Compound	Functional	Interface dipole [eV]
GeS(100) [Pnma] on a Ge₂Sb₂Te₅(0001) [P-3m1] substrate	ML-r²SCAN+rVV10	0.1
Ti(0001) [P6₃/mmc] on a PtS₂(0001) [P-3m1] substrate	ML-r²SCAN+rVV10	-0.8
B₆O(0001) [R-3m] on a CaWO₄(001) [I4₁/a] substrate	ML-r²SCAN+rVV10	1.2
TiC(100) [Fm-3m] on an InGaZnO₄(11-20) [R3m] substrate	ML-r²SCAN+rVV10	0.0
SiO₂(001) [I-42d] on an InN(11-20) [P6₃mc] substrate	ML-r²SCAN+rVV10	2.5
Fm-3m RbI(100) on F-43m InP(110)	ML-r²SCAN+rVV10	-1.2
BaPdS₂(110) [Cmcm] on an YNiSb(100) [F-43m] substrate	ML-r²SCAN+rVV10	-0.7
CaCN₂(01-12) [R-3m] on a NaN₃(01-12) [R-3m] substrate	ML-r²SCAN+rVV10	0.3